ML estimates for materials that may not exist (not calculations):

Crystal  Symmetry  Case  Method  Result
YLaRh2  Fm-3m  (110) slab  ML-DFT (r2SCAN)  electron work function 3.11 eV
Ba3Zn6Si4TeS20  C2/m  -  ML-DFT (r2SCAN)  static εr 12.2